Machine-learning estimates, not calculations

According to ML-HSE06 hybrid DFT, S<sub>O</sub>-Mg<sub>Al</sub> in theta-aluminium oxide (remark: shallow levels aren't counted) has a (0/-) charge transition level below the CBM of 4.46 eV.
According to estimated HSE06 hybrid DFT, Li<sub>i</sub>-W<sub>Ga</sub> in monoclinic gallia (remark: shallow levels aren't counted) has a (2+/+) charge transition level below the CBM of 1.06 eV.
At the ML-estimated HSE06 hybrid DFT level, Ni<sub>i</sub>-Nb<sub>Zr</sub> in m-zirconium oxide (remark: shallow levels aren't counted) shows a (+/0) charge transition level below the CBM of 1.48 eV.
According to estimated HSE06 hybrid DFT, S<sub>N</sub>-Nb<sub>Al</sub> in aluminum nitride (remark: shallow levels aren't counted) has a (0/-) charge transition level below the CBM of 0.73 eV.
At the estimated HSE06 hybrid DFT level, As on N's site next to Hf on Ga's site in wurtzite GaN (P63mc) (remark: shallow levels aren't counted) shows a (2+/+) charge transition level below the CBM of 3.16 eV.
According to ML-estimated HSE06 hybrid DFT, P on Hf's site next to interstitial O in monoclinic HfO2 (P21/c) (remark: shallow levels aren't counted) has a (3-/5-) charge transition level below the CBM of 0.12 eV.